These calculated values have been blurred a little, so none is exact

## Hf0.5Zr0.5O2 in hafnia's polar orthorhombic form, with Hf and Zr in alternate (001) planes, first-neighbour pair formed by Sr on the Hf sublattice and the C_O substitutional defect
approximate HSE06 results
remark: C_O–Sr_Hf(+4) may not be converged; the host may rearrange around C_O–Sr_Hf(+2)
(+4/+2) level measured from the valence band maximum: 2.82 eV

## monoclinic HfO2, single F interstitial immediately neighbouring S on the O sublattice
approximate HSE06 results
remark: S_O–F_i(+5) can rearrange into a lower defect; the host may rearrange around S_O–F_i(+5); S_O–F_i(+5) may not be converged; S_O–F_i(+3) can rearrange into a lower defect; S_O–F_i can rearrange into a lower defect; the host may rearrange around S_O–F_i(+3)
+5/+3 thermodynamic level (from VBM): 1.13 eV